Estimated by a model fitted to DFT

diamond, complex of an interstitial C atom and Te occupying one C site at nearest-neighbour separation by estimated HSE06 -> binding energy (attraction positive) for Te_C(0) + C_i(0) → Te_C–C_i(0) 5.04 eV
argutite (GeO2), first-neighbour pair formed by a single As atom replacing Ge and In substituting for Ge by ML-estimated HSE06 -> defect-pair binding energy for As_Ge(+1) + In_Ge(0) → As_Ge–In_Ge(+1) 0.29 eV
c-Si, Al_Si-Zn_Si pair by ML-predicted HSE06 -> fixed-charge binding energy for Al_Si(-1) + Zn_Si(+1) → Al_Si–Zn_Si(0) 1.16 eV
wurtzite GaN (P63mc), nearest-neighbor pair of a N vacancy and a S_N substitution by ML-predicted HSE06 -> binding energy of the pair in charge state +2 -0.25 eV
wurtzite AlN, complex of silver at an aluminum site and a N_i interstitial by ML-estimated HSE06 -> binding energy (positive if they attract) (Ag_Al(-2) + N_i(-3) → Ag_Al–N_i(-5)) -1.98 eV
monoclinic HfO2, B on the Hf sublattice as a nearest neighbour of S occupying one O site by ML-predicted HSE06 -> binding energy of the complex formed via B_Hf(-1) + S_O(+6) → B_Hf–S_O(+5) 5.04 eV
bulk 2H-WSe2, B substituting for W next to a P atom occupying a Se site by ML-HSE06 -> binding energy (positive if they attract) (B_W(0) + P_Se(0) → B_W–P_Se(0)) 0.63 eV
germanium, nearest-neighbor pair of Sb in place of one Ge atom and a K_Ge substitution by surrogate HSE06 -> binding energy (positive if they attract) (Fermi level at mid-gap) 0.75 eV
monoclinic ZrO2 (P21/c), substitutional Be on the Zr sublattice next to a Co atom at an interstitial site by ML-HSE06 -> fixed-charge binding energy (q = -2) 1.13 eV
hexagonal La2O3, Li on the La sublattice adjacent to the Sr_La substitutional defect by estimated HSE06 -> binding energy for Li_La(0) + Sr_La(-1) → Li_La–Sr_La(-1) 0.44 eV
crystalline InGaZnO4, with Ga and Zn ordered in rows, nearest-neighbour pair of a single Fe atom replacing In and substitutional Si on the O site by ML-HSE06 -> equilibrium binding energy at the valence band's top 0.58 eV
α-Al2O3, single S atom replacing O directly beside one Si atom in place of a host O atom by ML-predicted HSE06 -> neutral complex dissociation energy 1.17 eV